| compound | space group | system | theory | remark | result |
|---|---|---|---|---|---|
| rhombohedral Si3SnBi4Se12 | R3c | - | ML-r2SCAN and r2SCAN+rVV10 | - | electronic contribution to the dielectric constant 10.3 |
| LaCuTeS | P21/c | interstitial H | ML-r2SCAN with HSE06 band edges | further charges may be stable | charge-state transition level (+/0) referenced to the VBM 0.46 eV |
| trigonal BaPdTeO6 | P312 | N_O defect | ML-DD-RSH-CAM | further charges may be stable | charge-state transition level (+/0) referenced to the VBM 0.98 eV |
| orthorhombic RbK4Cl5 | Immm | - | ML-r2SCAN+rVV10 | - | mh* 3.19 m_0 |
| tetragonal CaAu2Se4 | I41/a | - | ML-r2SCAN | - | εs 15.9 |
| Sn5S6 | C2/m | (10-1) surface | ML-r2SCAN+rVV10 | - | surface energy γ 0.26 J m-2 |
| monolayer MoSe2 on Ca2N | - | - | ML-r2SCAN+rVV10 | - | work of separation without relaxation 1.55 J m-2 |
| rhombohedral PaOICl | R3m | - | ML-r2SCAN+rVV10 | - | estimated band gap 0.19 eV |